Machine-learning estimates for known or invented materials (not simulated directly).

Li contact to 4H-SiC(0001) by ML-DFT (r2SCAN) -> interfacial energy γ 1.2 J/m²
Li5Au6Al (P2/m, No. 10), (20-1) slab by ML-DFT (r2SCAN) -> work function φ 3.9 eV
CaAgNiReO6 (P2_1, No. 4), (001) slab, from the bulk band edges by ML-r2SCAN+U -> E_vac − E_VBM 5.4 eV
In0.8125Ga0.1875As0.6875P0.3125/In0.5Al0.375Ga0.125As on GaAs(001) by ML-HSE06 + spin-orbit coupling (remark: this method failed a lab check) -> CBO (In0.5Al0.375Ga0.125As − In0.8125Ga0.1875As0.6875P0.3125) 0.4 eV
Zn2Po3O8 (R-3m, No. 166) by ML-DFT (r2SCAN) -> incompressibility 104 GPa
TaNi3Rh4 (I4/mmm), (114) surface by ML-DFT (r2SCAN) -> surface energy γ 2.3 J/m²
a-Al0.6La0.2Hf0.14Sr0.06O1.54 by ML-DFT (r2SCAN) (remark: a learned potential made the glass) -> static relative permittivity 14
amorphous Mg61Al27Si12 oxide by ML-DFT (r2SCAN) (remark: a learned potential made the glass) -> estimated Eg including tail states 3.7 eV